Estimates, from a fitted model

Columns: ML-estimated atomic volume [Å^3]; ML-estimated elastic modulus E [GPa]; ML-estimated Debye temperature [K]; ML-estimated bulk modulus [GPa]; ML-estimated thermal conductivity κ [W/(cm K)]
CuC₂N₄H₈S₂Cl₂: 12.17 22 269 17.5 0.017
HgBSO₃F₃: 14.26 25 197 20.5 0.012
LiY3H4O7: 10.26 110 475 89 0.023
FeMoF₆: 13.66 44 296 16.8 0.025
V₂Sn₂O₉: 14.28 100 413 66 0.068
Cu₂Cr₂Ge₄O₁₃: 11.63 140 465 112 0.047
RbSmGe: 33.5 37 172 27.5 0.013
C₇H₆Br₄N₂O₂: 14.26 14 197 9.7 0.015
MnCuCl₆: 23.3 26 201 17.0 0.013
La3BiWO6S3: 17.29 110 289 90 0.014
Sr2Re6S11: 19.91 77 238 60 0.025
CsGeO₃: 19.72 37 220 30.3 0.018
MnRu₂C₅O₅Cl₆: 21.5 17 185 12.9 0.023
CoH₄S₂O₉ (P2₁/c): 10.11 56 412 38.3 0.024
Tm₂TeO₂ (P-3m1): 18.51 110 278 93 0.041
NaZnPt2F11 (C2/m): 12.94 47 245 32.8 0.014
LaInGa₂O₆: 12.89 150 423 142 0.041
HgCSO₃Cl₃: 20.8 15 148 11.2 0.008
CeGaAu: 22.3 90 204 80 0.054
Gd₂CuS₄: 20.7 80 273 75 0.014
KBSi9N3F5 (P21/c): 16.22 71 434 47.8 0.036
Cd₂P₃As₉I₂S₉: 26.1 30 186 20.2 0.009
TbAl₁.₈₈In₀.₁₂: 20.8 140 377 84 0.13
Cl₈Cs₆V: 36.1 20 145 15.9 0.0055
Cs₀.₀₃Sr₄Ba₂.₉₇B₃O₉F₅ (P6₃mc): 14.78 90 341 77 0.016
Ag₂Ga₂GeSe₆: 24.3 49 202 40.2 0.0056
Yb2Se5O13: 15.02 54 260 33.7 0.022
Dy2CoC2: 15.52 150 345 131 0.043
Rb₂Pd₃H₄N₁₂O₂₄: 12.88 25 234 19.5 0.018
Li₂EuPt₂C₈N₈: 17.43 30 215 29.4 0.033
Cu₅P₂Se₄S₆: 19.89 61 269 58 0.017
C₇F₄O: 12.06 13 237 11.1 0.024